Predictions of a model fitted to DFT for possibly hypothetical materials (not calculations):

Calculations on Li on Zn's site in Na2ZnSn2S6 in Fdd2 with ML-HSE06 (remark: further charges may be stable) yield a (0/−) acceptor level below the conduction band of 2.29 eV.

With ML-r²SCAN with HSE06 band edges, we obtain for N_O in Sr2TiO4 (strontium orthotitanate) in P21/c (remark: further charges may be stable) a (0/−) acceptor level below the conduction band of 3.12 eV.

With ML-r²SCAN with HSE06 band edges, we obtain for Zr on Y's site in Y2ZnO4 in Pnma (remark: further charges may be stable) a (0/−) acceptor level below the conduction band of 0.22 eV.

Calculations on Al on Sn's site in BaGaSnH in P3m1 with ML-HSE06 (remark: further charges may be stable) yield a (0/−) acceptor level below the conduction band of 0.63 eV.

Calculations on C on P's site in MgP2 in P43212 with ML-HSE06 (remark: further charges may be stable) yield a (0/−) acceptor level below the conduction band of 1.14 eV.

Calculations on Co_Zn in TaZnO3F in P-1 with ML-HSE06 (remark: further charges may be stable) yield a (0/−) acceptor level below the conduction band of 0.87 eV.

With ML-DD-RSH-CAM, we obtain for N_Se in Ag4Zn4B3AsSe12 in Imma (remark: further charges may be stable) a (0/−) acceptor level below the conduction band of 1.41 eV.

Calculations on H_O in ordered Ba0.8Sr0.2O in I4/m with ML-r²SCAN with HSE06 band edges (remark: further charges may be stable) yield a (0/−) acceptor level below the conduction band of 0.23 eV.

Calculations on F_Se in As2SeS2 in P21/c with ML-DD-RSH-CAM (remark: further charges may be stable) yield a (0/−) acceptor level below the conduction band of 0.50 eV.

With ML-HSE06, we obtain for K on Ba's site in BaCuScTe2Se in Cmcm (remark: further charges may be stable) a (0/−) acceptor level below the conduction band of 1.03 eV.

With ML-r²SCAN with HSE06 band edges, we obtain for H_i in Cu2CaS2 in P-3m1 (remark: further charges may be stable) a (0/−) acceptor level below the conduction band of 1.34 eV.

Calculations on N_S in ordered CuIn0.5Ga0.5S2 in I-4 with ML-DD-RSH-CAM (remark: further charges may be stable) yield a (0/−) acceptor level below the conduction band of 1.36 eV.

With ML-HSE06, we obtain for Li on Zn's site in AgZnInTe3 in Cm (remark: further charges may be stable) a (0/−) acceptor level below the conduction band of 1.00 eV.

With ML-r²SCAN with HSE06 band edges, we obtain for N_O in ZnO (zinc oxide) in P63mc (remark: further charges may be stable) a (0/−) acceptor level below the conduction band of 0.99 eV.

With ML-HSE06, we obtain for I on Se's site in Ag2PSe3 in P212121 (remark: further charges may be stable) a (0/−) acceptor level below the conduction band of 0.90 eV.

Calculations on antimony on the praseodymium site in PrW2SbO9 in C2/c with ML-DD-RSH-CAM (remark: further charges may be stable; 4f levels left out) yield a (0/−) acceptor level below the conduction band of 1.20 eV.

Calculations on V_Ag in ordered Ba0.5Sr0.5AgTeCl in P4mm with ML-r²SCAN with HSE06 band edges (remark: further charges may be stable) yield a (0/−) acceptor level below the conduction band of 2.11 eV.

With ML-HSE06, we obtain for Mn_Sc in ScCuBaBr2S in Cmcm (remark: further charges may be stable) a (0/−) acceptor level below the conduction band of 1.23 eV.

Calculations on Ni_Al in AlSb (aluminum antimonide) with ML-r²SCAN with HSE06 band edges (remark: further charges may be stable) yield a (0/−) acceptor level below the conduction band of 1.43 eV.

Calculations on Mg on Al's site in Al5C3As in P63/mmc with ML-r²SCAN with HSE06 band edges (remark: further charges may be stable) yield a (0/−) acceptor level below the conduction band of 1.64 eV.

With ML-HSE06, we obtain for Zn on Ge's site in Be2GeSiAs4 in I-4 (remark: further charges may be stable) a (0/−) acceptor level below the conduction band of 1.19 eV.

Calculations on Sb_Ge in MgGeP2 (magnesium germanium phosphide) in I-42d with ML-DD-RSH-CAM (remark: further charges may be stable) yield a (0/−) acceptor level below the conduction band of 0.23 eV.

With ML-r²SCAN with HSE06 band edges, we obtain for V_Mg in Mg6LuKS8 in Fm-3m (remark: further charges may be stable) a (0/−) acceptor level below the conduction band of 3.03 eV.

With ML-HSE06, we obtain for N on O's site in Y2Mo3O12 in Pba2 (remark: further charges may be stable) a (0/−) acceptor level below the conduction band of 2.72 eV.

With ML-r²SCAN with HSE06 band edges, we obtain for N on O's site in LaScO3 in Pnma (remark: further charges may be stable) a (0/−) acceptor level below the conduction band of 3.77 eV.

With ML-HSE06, we obtain for Pd_Ga in GaAs (gallium arsenide) in P1 (remark: further charges may be stable) a (0/−) acceptor level below the conduction band of 0.86 eV.

With ML-HSE06, we obtain for Gd_i in Gd2O3 (gadolinium oxide) in Ia-3 (remark: further charges may be stable) a (0/−) acceptor level below the conduction band of 0.33 eV.

With ML-HSE06, we obtain for Ni_Cu in WCu2O4 in P-1 (remark: further charges may be stable) a (0/−) acceptor level below the conduction band of 0.21 eV.

Calculations on N_O in CaSiO3 (calcium metasilicate) in P21/c with ML-r²SCAN with HSE06 band edges (remark: further charges may be stable) yield a (0/−) acceptor level below the conduction band of 3.90 eV.

Calculations on K_Ba in ScAgBaSe3 in P21/m with ML-r²SCAN+rVV10 with HSE06 band edges (remark: further charges may be stable) yield a (0/−) acceptor level below the conduction band of 1.40 eV.

With ML-HSE06, we obtain for Se_P in Si3P4 in P-43m (remark: further charges may be stable) a (0/−) acceptor level below the conduction band of 0.01 eV.

Calculations on O_Cl in AuCl (gold(I) chloride) in I41/amd with ML-HSE06 (remark: further charges may be stable) yield a (0/−) acceptor level below the conduction band of 1.15 eV.